Machine-learning estimates, not calculations

[surrogate DFT-HSE06] silicon, nearest-neighbor Cl_i–Cu_i pair: binding energy (positive if they attract) (Cl_i(0) + Cu_i(0) → Cl_i–Cu_i(0)) = 0.88 eV
[surrogate DFT-HSE06] 2H-tungsten disulfide, nearest-neighbor B_W–Mg_W pair (remark: shallow levels aren't counted): transition level below conduction band (-1/-2) = 0.79 eV
[ML-DFT-HSE06] MgO (space group Fm-3m), P on Mg's site next to Ti on Mg's site (remark: shallow levels aren't counted): transition level above valence band (+3/+2) = 2.72 eV
[surrogate DFT-HSE06] c-indium oxide, nearest-neighbor Be_In–Mg_In pair (remark: shallow levels aren't counted): transition level above valence band (+2/+1) = 0.27 eV
[estimated DFT-HSE06] rhombohedral perovskite lanthanum aluminate, nearest-neighbor Si_Al–Zr_La pair (remark: shallow levels aren't counted): transition level above valence band (+2/+1) = 4.69 eV
[estimated DFT-HSE06] wurtzite ZnO (space group P63mc), B on Zn's site next to interstitial Li: binding energy (positive if they attract) (B_Zn(+1) + Li_i(+1) → B_Zn–Li_i(+2)) = -0.22 eV
[ML-DFT-HSE06] θ-alumina (space group C2/m), nearest-neighbor Si_O–C_i pair: binding energy (positive if they attract) (Si_O(+4) + C_i(+2) → Si_O–C_i(+6)) = -1.49 eV
[ML-predicted DFT-HSE06] InGaZnO4 (space group P2/m), Ge on In's site next to Mg on Zn's site, an ordered alloy: binding energy (positive if they attract) (Fermi level at mid-gap) = 0.01 eV
[estimated DFT-HSE06] 4H-silicon carbide (space group P63mc), nearest-neighbor Mg_Si–Pd_Si pair (remark: shallow levels aren't counted): transition level above valence band (-1/-2) = 1.36 eV
[surrogate DFT-HSE06] h-boron nitride, nearest-neighbor Cu_i–Cu_i pair: binding energy (positive if they attract) (Fermi level at the valence band's top) = -2.11 eV
[estimated DFT-HSE06] indium phosphide, nearest-neighbor Ba_In–V_In pair: binding energy (positive if they attract) (Ba_In(-1) + v_In(0) → Ba_In–v_In(-1)) = 1.14 eV
[ML-estimated DFT-HSE06] beta-Ga2O3 (space group C2/m), Se on O's site next to interstitial Mn: binding energy (positive if they attract) (Fermi level at mid-gap) = -0.02 eV
[estimated DFT-HSE06] C (space group Fd-3m), In on C's site next to interstitial Be: binding energy (positive if they attract) (between neutral defects) = 3.93 eV
[ML-DFT-HSE06] monoclinic zirconia (space group P21/c), nearest-neighbor K_Zr–Ti_Zr pair: binding energy (positive if they attract) (K_Zr(0) + Ti_Zr(0) → K_Zr–Ti_Zr(0)) = 0.98 eV
[ML-predicted DFT-HSE06] HZO (space group Pc), nearest-neighbor Sb_Hf–Hf_i pair, an ordered alloy (remark: shallow levels aren't counted): transition level below conduction band (+5/+3) = 2.53 eV
[ML-estimated DFT-HSE06] wurtzite GaN (space group P63mc), Be on Ga's site next to K on Ga's site: binding energy (positive if they attract) (Be_Ga(0) + K_Ga(0) → Be_Ga–K_Ga(0)) = 1.58 eV